Machine-learning estimates, not calculations

## P6/mmm ScB2(10-11) on P42/mnm MgTa2O6(100)
ML-estimated r2SCAN+rVV10 results
remark: this method failed a lab check: work of separation
work of separation: 1.75 J/m2

## Pt<sub>2</sub>Si (112) [I4/mmm]/YbHg (100) [Pm-3m] junction
ML-estimated r2SCAN+rVV10 results
work of separation: 3.38 J/m2

## Fm-3m NbC(100) on P-4m2 AlInAs2(100) [zincblende (110)]
ML-estimated r2SCAN+rVV10 results
remark: this method failed a lab check: work of separation
work of separation: 0.86 J/m2

## CoAl (110)–Ti-terminated Ti<sub>2</sub>AlN (0001) (211 MAX structure) interface
ML-estimated r2SCAN+rVV10 results
remark: this method has passed no lab check, and failed one on pairs that react
work of separation: 5.04 J/m2

## Im-3m W(110) on R-3m Bi2Te2Se(0001)
ML-estimated r2SCAN+rVV10 results
remark: this method failed a lab check: work of separation
work of separation: 1.63 J/m2

## Hf<sub>2</sub>S (10-10) [P6<sub>3</sub>/mmc]/SrF<sub>2</sub> (110) [Fm-3m] junction
ML-estimated r2SCAN+rVV10 results
remark: this method failed a lab check: work of separation
work of separation: 0.64 J/m2

## LiGa (111) [Fd-3m]/GeS (100) [Pnma] junction
ML-estimated r2SCAN+rVV10 results
remark: this method failed a lab check: work of separation
work of separation: 0.75 J/m2

## Fm-3m Ir(111) on Ia-3 AgSbF6(100)
ML-estimated r2SCAN+rVV10 results
remark: this method failed a lab check: work of separation
work of separation: 1.13 J/m2

## Ga (111) [Cmce]/AuSn (10-10) [P6<sub>3</sub>/mmc] junction
ML-estimated r2SCAN+rVV10 results
work of separation: 1.38 J/m2

## Fd-3m PrPt2(100) on Aem2 Bi2TeO5(100)
ML-estimated r2SCAN+rVV10 results
remark: this method failed a lab check: work of separation
work of separation: 2.34 J/m2

## Y<sub>5</sub>Ge<sub>3</sub> (10-10) [P6<sub>3</sub>/mcm]/YBO<sub>3</sub> (100) [Cmcm] junction
ML-estimated r2SCAN+rVV10 results
remark: this method failed a lab check: work of separation
work of separation: 1.95 J/m2

## Pt<sub>5</sub>Se<sub>4</sub> (001) [P2<sub>1</sub>/c]/Cu (111) [Fm-3m] junction
ML-estimated r2SCAN+rVV10 results
work of separation: 1.92 J/m2

## TiRu (100) [Pm-3m]/DyH<sub>2</sub> (111) [Fm-3m] junction
ML-estimated r2SCAN+rVV10 results
work of separation: 3.01 J/m2

## Pm-3m TbZn(100) on P6422 TaSi2(10-11)
ML-estimated r2SCAN+rVV10 results
work of separation: 3.57 J/m2

## TaSb<sub>2</sub> (20-1) [C2/m]/Rb<sub>2</sub>TeCl<sub>6</sub> (100) [Fm-3m] junction
ML-estimated r2SCAN+rVV10 results
remark: this method failed a lab check: work of separation
work of separation: 0.21 J/m2

## Mo<sub>3</sub>Si (100) [Pm-3n]/Cu (110) [Fm-3m] junction
ML-estimated r2SCAN+rVV10 results
work of separation: 4.01 J/m2

## Ni (100) [Fm-3m]/HoS (100) [Fm-3m] junction
ML-estimated r2SCAN+rVV10 results
work of separation: 2.33 J/m2

## OsSb<sub>2</sub> (110) [Pnnm]/ZnAl<sub>2</sub>O<sub>4</sub> (110) [Fd-3m] junction
ML-estimated r2SCAN+rVV10 results
work of separation: 0.93 J/m2

## Bi (01-12) [R-3m]/CdSe (10-10) [P6<sub>3</sub>mc] junction
ML-estimated r2SCAN+rVV10 results
remark: this method failed a lab check: work of separation
work of separation: 0.36 J/m2

## PtGe (001) [Pnma]/TaRu (110) [P4/mmm] junction
ML-estimated r2SCAN+rVV10 results
work of separation: 3.63 J/m2

## Cu<sub>3</sub>Al (021) [Pmmn]/WC (11-20) [P-6m2] junction
ML-estimated r2SCAN+rVV10 results
work of separation: 3.37 J/m2

## ZnGeAs<sub>2</sub> (110) [I-42d]/PtO<sub>2</sub> (100) [Pnnm] junction
ML-estimated r2SCAN+rVV10 results
work of separation: 2.19 J/m2

## Hf<sub>2</sub>Si (211) [I4/mcm]/Zr<sub>3</sub>Te (110) [I-4] junction
ML-estimated r2SCAN+rVV10 results
work of separation: 3.71 J/m2

## Fddd TiGe2(001) on F-43m GaN(110)
ML-estimated r2SCAN+rVV10 results
remark: this method failed a lab check: work of separation
work of separation: 2.22 J/m2